Neural-network predictions (not first-principles results):

Crystal & Symmetry & System & Functional & Remark & Result \\
\hline
amorphous Al61Y39 oxynitride with 30% N & - & - & ML-r²SCAN+rVV10 & a learned potential made the glass & E_form -2.84 eV atom⁻¹ \\
walstromite (BaCa2Si3O9) & - & Ba-site K & ML-DD-RSH-CAM & further charges may be stable & transition level ε(-/0) measured from the VBM 2.49 eV \\
Ag4ZnTe2S7 & Cc & (010) surface & an ML model of the study of adsorption in HSE06+D4 (starting from r²SCAN's structures) & - & HSE06-D4 adsorption energy of CO -0.42 eV \\
Zr2SiN4 & Cmmm & - & ML-r2SCAN meta-GGA & - & formation energy from the elements -1.37 eV atom⁻¹ \\
CuGeAsS & Pca2_1 & - & ML-r²SCAN+rVV10, without spin-orbit coupling, over all directions & - & average electron effective mass 0.190 m0 \\
Li2ZrTeO6 & R3m & - & ML-HSE06 hybrid DFT & - & estimated energy band gap 4.80 eV \\
ordered AlSb0.25As0.75 & P-43m & Sb-site O & ML-DD-RSH-CAM & further charges may be stable & transition level ε(0/+) measured from the VBM 1.25 eV \\
tetragonal AgLaOS (001)/hexagonal LaBr3 (11-20) heterojunction & - & - & ML-r²SCAN+rVV10 with HSE06 band edges & - & ΔEv (AgLaOS relative to LaBr3) 3.05 eV \\
Ca3B4Pb12Se17S4 & P1 & - & ML-HSE06 hybrid DFT & - & estimated energy band gap 1.70 eV \\
scandium molybdenum oxide (ScMoO3) & R-3 & (10-10) facet, from the bulk band edges & ML-r²SCAN+U & - & valence band maximum below the vacuum level 4.72 eV \\
FrSrYBr6 & R3 & - & ML-r²SCAN+rVV10 & - & effective mass of a hole (m*h) 6.5 m0 \\
potassium strontium arsenide (K4SrAs2) & R-3m & - & ML-r²SCAN+rVV10 & - & shear modulus of elasticity 9.0 GPa \\
W (110) in contact with Si-terminated Mo3Si (110) & - & - & ML-r²SCAN+rVV10 & this method failed a lab check & work of interfacial separation per unit area 4.65 J/m² \\
vanadium iron tin oxide (V3Fe2Sn15O25) & P4mm & - & ML-r²SCAN+U and HSE06 & - & electronic contribution to the dielectric constant 5.54 \\
Al0.4375Ga0.5625Sb/Al0.8125Ga0.1875As0.125Sb0.875 on InAs(110) & - & - & ML-HSE06 with spin–orbit coupling & this method failed a lab check & ΔEv (Al0.4375Ga0.5625Sb relative to Al0.8125Ga0.1875As0.125Sb0.875) 0.26 eV \\
GeCr2O7 & C2/c & - & ML-r²SCAN+U+rVV10 & - & estimated energy band gap 0.48 eV \\
La2PtSi3 & P6/mmm & - & ML-r2SCAN meta-GGA & - & incompressibility 104 GPa \\
Na4CeThPoO9 & P2 & O-site Ba & ML-HSE06 hybrid DFT & further charges may be stable & transition level ε(0/+) measured from the VBM 2.37 eV \\
Si0.77Zr0.12Ba0.11O1.03N0.58 glass & - & - & ML-r²SCAN with HSE06's shift & a learned potential made the glass; this method failed a lab check & estimated Eg (Tauc) 4.08 eV \\
Sr6LaIn5Cu3 intermetallic & P-3m1 & (11-20) facet & ML-r²SCAN+rVV10 & - & E_vac − EF 2.92 eV \\
Zn2TeO & P-4m2 & - & ML-r2SCAN meta-GGA & - & r2SCAN electronic dielectric constant 7.46 \\
TaFe6Rh intermetallic & I4/mmm & - & ML-r2SCAN meta-GGA & - & Drude plasma energy ħΩ_p 4.04 eV \\
Si1−xGex (x = 0.8125)/Si1−xGex (x = 0.5625) heterostructure on Si0.03Ge0.97(001) & - & - & ML-HSE06 with spin–orbit coupling & this method failed a lab check & ΔEc (Si0.4375Ge0.5625 relative to Si0.1875Ge0.8125) -0.28 eV \\
NiCu2In6 & P-3m1 & - & ML-r2SCAN meta-GGA & - & Drude plasma energy ħΩ_p 7.12 eV \\